Estimated by a model fitted to DFT

Crystal; Functional; Remark; Work of separation [J/m²]
Fm-3m RbI(100) on top of Fm-3m BaF2(111); ML-estimated r²SCAN+rVV10; -; 0.21
R-3m Ti5Al2C3(0001) on Fm-3m SrTe(100); ML-estimated r²SCAN+rVV10; this method failed a lab check: work of separation; 1.23
Pm-3m NdCd(110) on top of Fm-3m CsH(110); ML-estimated r²SCAN+rVV10; this method failed a lab check: work of separation; 0.78
Im-3m W(110) on top of Fm-3m Ac(111); ML-estimated r²SCAN+rVV10; -; 2.97
Pnma BaBr2(001) on top of Fddd RuAl2(001); ML-estimated r²SCAN+rVV10; -; 0.62
Pm-3m LaMg(100) on top of P6/mmm YbSi2(11-21); ML-estimated r²SCAN+rVV10; -; 2.51
I4/mcm Mo5Ge3(100) on top of I23 Bi12GeO20(100); ML-estimated r²SCAN+rVV10; this method failed a lab check: work of separation; 1.67
Fm-3m NiSi2(111) on top of Fm-3m Ba2MgWO6(111); ML-estimated r²SCAN+rVV10; this method failed a lab check: work of separation; 1.31
Fm-3m Au(100) on top of F-43m AlP(100); ML-estimated r²SCAN+rVV10; this method failed a lab check: work of separation; 1.8
Cmcm NbB(010) on top of Cmcm YSi(111); ML-estimated r²SCAN+rVV10; -; 3.39
Pm-3m ScPt(110) on top of P-31c Ti3O(0001); ML-estimated r²SCAN+rVV10; -; 3.43
Pm-3n V3Si(110) on top of R-3c Al2O3(01-12); ML-estimated r²SCAN+rVV10; this method failed a lab check: work of separation; 2.32